Estimates for ideal, clean interfaces

{"formula": "P4/mmm SrNb4O6 (001) covered by Pm-3m ScPt3 (110)", "xc": "estimated r2SCAN+rVV10", "work of separation W_sep [J/m^2]": 1.94}
{"formula": "P41212 TeO2 (101) covered by P4/mmm FeNi (101)", "xc": "estimated r2SCAN+rVV10", "remark": "this method failed a lab check: work of separation", "work of separation W_sep [J/m^2]": 1.87}
{"formula": "Pnma LaYO3 (001) covered by Cmcm CsCuO (100)", "xc": "estimated r2SCAN+rVV10", "work of separation W_sep [J/m^2]": 0.78}
{"formula": "Pmn21 AgCu2PS4 (010) covered by R-3 SbI3 (0001)", "xc": "estimated r2SCAN+rVV10", "work of separation W_sep [J/m^2]": 0.28}
{"formula": "P63/mmc Zr2InN(0001) on P-3m1 Pd3P2S8(0001)", "xc": "estimated r2SCAN+rVV10", "remark": "this method failed a lab check: work of separation", "work of separation W_sep [J/m^2]": 3.32}
{"formula": "P63/mmc AuSn(0001) on P-3m1 Sc2C(01-11)", "xc": "estimated r2SCAN+rVV10", "work of separation W_sep [J/m^2]": 2.39}
{"formula": "Pmc21 ScAlN2 (010) [wurtzite (10-10)] covered by Pnma LaBO3 (101)", "xc": "estimated r2SCAN+rVV10", "work of separation W_sep [J/m^2]": 1.77}
{"formula": "Pmmn Ag3Sn (001) covered by Cmcm Pd3S (110)", "xc": "estimated r2SCAN+rVV10", "work of separation W_sep [J/m^2]": 2.55}
{"formula": "Fm-3m Co2MnSi(110) on F-43m VFeSb(100)", "xc": "estimated r2SCAN+rVV10", "remark": "this method failed a lab check: work of separation", "work of separation W_sep [J/m^2]": 3.1}
{"formula": "R-3m Bi2Te3(0001) on R-3m B(10-11)", "xc": "estimated r2SCAN+rVV10", "work of separation W_sep [J/m^2]": 1.6}
{"formula": "film of Ta (110) on GeO2 (101) (rutile structure)", "xc": "estimated r2SCAN+rVV10", "remark": "this method failed a lab check: a work of adhesion's change between two substrates", "work of separation W_sep [J/m^2]": 4.96}
{"formula": "R-3 ZnTiO3 (0001) covered by R-3m PdCoO2 (0001)", "xc": "estimated r2SCAN+rVV10", "remark": "this method failed a lab check: work of separation", "work of separation W_sep [J/m^2]": 2.63}
{"formula": "P6222 NbGe2 (10-10) covered by Cmcm CrB (111)", "xc": "estimated r2SCAN+rVV10", "work of separation W_sep [J/m^2]": 3.54}
{"formula": "I-4 Cu2ZnSnS4 (100) covered by I4/mmm HfH2 (101)", "xc": "estimated r2SCAN+rVV10", "remark": "this method failed a lab check: work of separation", "work of separation W_sep [J/m^2]": 1.74}
{"formula": "P4/nmm HfSiS (001) covered by Pnma Pt2Ge3 (100)", "xc": "estimated r2SCAN+rVV10", "work of separation W_sep [J/m^2]": 1}
{"formula": "Fd-3m MgCu2(100) on Pm-3n V3Sn(100)", "xc": "estimated r2SCAN+rVV10", "work of separation W_sep [J/m^2]": 3.5}
{"formula": "P63/m Nb3Se4 (10-10) covered by I4/mcm Ta5Si3 (110)", "xc": "estimated r2SCAN+rVV10", "work of separation W_sep [J/m^2]": 2.23}
{"formula": "P63/mmc Sr(0001) on Pm-3m NdCd(110)", "xc": "estimated r2SCAN+rVV10", "work of separation W_sep [J/m^2]": 1.19}
{"formula": "P42/nmc ZrO2 (001) covered by P63/mmc Ti3SiC2 (0001)", "xc": "estimated r2SCAN+rVV10", "remark": "this method failed a lab check: work of separation", "work of separation W_sep [J/m^2]": 3.31}
{"formula": "I-42d ZnSiAs2 (100) covered by Cmc21 Bi2GeO5 (100)", "xc": "estimated r2SCAN+rVV10", "work of separation W_sep [J/m^2]": 0.81}
{"formula": "I41/amd Sn (100) covered by Fd-3m Ti2C (110)", "xc": "estimated r2SCAN+rVV10", "work of separation W_sep [J/m^2]": 3.45}
{"formula": "Fd-3m YRh2(111) on Fm-3m Rh2P(111)", "xc": "estimated r2SCAN+rVV10", "work of separation W_sep [J/m^2]": 3.11}
{"formula": "Fm-3m Co(111) on P63/mmc Pm(0001)", "xc": "estimated r2SCAN+rVV10", "work of separation W_sep [J/m^2]": 3.51}
{"formula": "Fm-3m LiI (111) covered by Fd-3m LaNi2 (110)", "xc": "estimated r2SCAN+rVV10", "remark": "this method failed a lab check: work of separation", "work of separation W_sep [J/m^2]": 0.85}